{"compound": "BaMoO4 (barium molybdate)", "space_group": "Pnma", "method": "ML-HSE06", "high-frequency relative permittivity": 3.2}
{"compound": "Sr6Cr3SiHg3O20", "space_group": "P4/mmm", "method": "ML-HSE06", "high-frequency relative permittivity": 4.0}
{"compound": "MnNi15O16", "space_group": "Cm", "method": "ML-HSE06, on the structure from r2SCAN", "high-frequency relative permittivity": 5.1}
{"compound": "Gd3Sc5O12", "space_group": "Ia-3d", "method": "ML-HSE06, on the structure from r2SCAN", "ion-clamped dielectric constant from the HSE06 hybrid functional": 3.8}
{"compound": "RbPuP2S7", "space_group": "P21/c", "method": "ML-r2SCAN", "ion-clamped dielectric constant (r²SCAN)": 4.6}
{"compound": "Ba2MnSO6", "space_group": "Fm-3m", "method": "ML-PBEsol+U", "high-frequency relative permittivity": 4.4}
{"compound": "MoNa2Cl6", "space_group": "R-3", "method": "ML-HSE06", "high-frequency relative permittivity": 3.2}
{"compound": "Sc6SrBa2O12", "space_group": "R-3c", "method": "ML-HSE06", "high-frequency relative permittivity": 4.0}
{"compound": "Ta9Ni7Bi7O40", "space_group": "C2/c", "method": "ML-r2SCANh", "high-frequency relative permittivity": 5.3}
{"compound": "Na2O", "space_group": "Fm-3m", "method": "ML-r2SCANh", "high-frequency relative permittivity": 2.6}
{"compound": "CuLaGe2S4", "space_group": "Cmcm", "method": "ML-HSE06", "high-frequency relative permittivity": 10}
{"compound": "Ca6As2PN", "space_group": "P2_1/c", "method": "ML-HSE06", "high-frequency relative permittivity": 7.0}
{"compound": "Ta2Ba3O8", "space_group": "C222", "method": "ML-r2SCANh", "high-frequency relative permittivity": 3.3}
{"compound": "Rb4NaSiO3N2H3", "space_group": "P-1", "method": "ML-r2SCAN", "ion-clamped dielectric constant (r²SCAN)": 2.7}
{"compound": "PdRb2F6", "space_group": "Fm-3m", "method": "ML-r2SCAN", "ion-clamped dielectric constant (r²SCAN)": 2.2}
{"compound": "SnLi2BaTeSeS2", "space_group": "C2", "method": "ML-HSE06", "high-frequency relative permittivity": 5.1}